tetragonal Se6 Te4 Tl3 Y18 (space group I-4); ML-r²SCAN, quasi-harmonic to first order; average linear CTE at 300 K (r2SCAN) 12.6 ppm/°C
TiCo7C12 (space group Pm); ML-r²SCAN, quasi-harmonic to first order; average linear CTE at 300 K (r2SCAN) 6.5 ppm/°C
cubic N7 S1 Ti8 (space group Fm-3m); ML-DFT-r2SCAN; average linear thermal expansion coefficient at 300 K 7.5 ppm/°C
Ni7P8W2 (space group C2/m); ML-DFT-r2SCAN; average linear thermal expansion coefficient at 300 K 8.9 ppm/°C
monoclinic Al3 N4 Sc1 (space group Cm); ML-r²SCAN, quasi-harmonic to first order; average linear CTE at 300 K (r2SCAN) 3.2 ppm/°C
orthorhombic Co2 Si1 (space group Pmma); ML-DFT-r2SCAN; average linear thermal expansion coefficient at 300 K 10.9 ppm/°C
tetragonal La1 P2 Rh2 (space group P4/nmm); ML-r²SCAN, quasi-harmonic to first order; average linear CTE at 300 K (r2SCAN) 10.8 ppm/°C
orthorhombic Cu1 In1 S2 Se1 Zr1 (space group Cmcm); ML-r²SCAN+rVV10; average linear thermal expansion coefficient at 300 K 20.2 ppm/°C
monoclinic Ti3 Zn7 (space group C2/m); ML-r²SCAN, quasi-harmonic to first order; average linear CTE at 300 K (r2SCAN) 14.1 ppm/°C
monoclinic C3 Nb2 Ta2 (space group C2/m); ML-r²SCAN, quasi-harmonic to first order; average linear CTE at 300 K (r2SCAN) 5.0 ppm/°C
Ti6Al6WN10 (space group R3m); ML-DFT-r2SCAN; average linear thermal expansion coefficient at 300 K 6.6 ppm/°C
monoclinic Cr2 O8 Ti1 (space group C2/c); ML-r²SCAN, quasi-harmonic to first order; average linear CTE at 300 K (r2SCAN) 17.8 ppm/°C
ScMn (space group P4/mmm); ML-DFT-r2SCAN; average linear thermal expansion coefficient at 300 K 14.2 ppm/°C
tetragonal In1 Li2 O4 Sc1 (space group I-4m2); ML-r²SCAN, quasi-harmonic to first order; average linear CTE at 300 K (r2SCAN) 16.0 ppm/°C
tetragonal Ag1 In3 Y1 (space group I4mm); ML-DFT-r2SCAN; average linear thermal expansion coefficient at 300 K 16.1 ppm/°C
Ba2NbN3 (space group C2/c); ML-r²SCAN, quasi-harmonic to first order; average linear CTE at 300 K (r2SCAN) 10.7 ppm/°C